Surrogate-model predictions

anatase (TiO2), nearest-neighbor Li_Ti–N_i pair
functional: ML-estimated HSE06
E_bind (isolated defects minus complex) for E_F at the CBM: 0 eV

hexagonal La2O3, nearest-neighbor Te_O–Na_i pair
functional: ML-HSE06
remark: shallow levels aren't counted
transition level (3−/−) below E_c: 0.01 eV

diamond-cubic Si, interstitial Ru diffusion, q=+1
functional: surrogate r²SCAN
migration barrier: 0.91 eV

InGaZnO4 in No. 10, nearest-neighbor Ga_Zn–La_Ga pair, an ordered alloy
functional: ML-predicted HSE06
E_bind (isolated defects minus complex) for E_F at the VBM: -0.23 eV

theta-Al2O3 in C2/m, P on O's site next to Zr on Al's site
functional: estimated HSE06
E_bind (isolated defects minus complex) for E_F at the CBM: 0.21 eV

cubic In2O3, nearest-neighbor C_In–Ge_In pair
functional: estimated HSE06
E_bind (isolated defects minus complex) for C_In (q = +2) + Ge_In (q = +1) -> (C_In–Ge_In) (q = +3): 0.21 eV

α-quartz SiO2 in P3221, Ge on Si's site next to Te on O's site
functional: ML-predicted HSE06
E_bind (isolated defects minus complex) for E_F at the CBM: 1.33 eV

monoclinic Ga2O3, nearest-neighbor Nb_Ga–V_O pair
functional: estimated HSE06
E_bind (isolated defects minus complex) for E_F at the CBM: 0.18 eV

beta-Si3N4, nearest-neighbor Ge_Si–Li_Si pair
functional: ML-HSE06
remark: shallow levels aren't counted
acceptor level (−/0) above E_v: 0.89 eV

wurtzite GaN in No. 186, nearest-neighbor As_Ga–Li_Ga pair
functional: surrogate HSE06
E_bind (isolated defects minus complex) for As_Ga (q = +2) + Li_Ga (q = -1) -> (As_Ga–Li_Ga) (q = +1): 1.41 eV

monoclinic ZrO2 in P21/c, In on Zr's site next to Zn on Zr's site
functional: estimated HSE06
remark: shallow levels aren't counted
acceptor level (−/0) above E_v: 0.94 eV

diamond-cubic Ge, nearest-neighbor N_Ge–Ge_i pair
functional: ML-predicted HSE06
E_bind (isolated defects minus complex) for N_Ge (q = -1) + Ge_i (q = 0) -> (N_Ge–Ge_i) (q = -1): 2.46 eV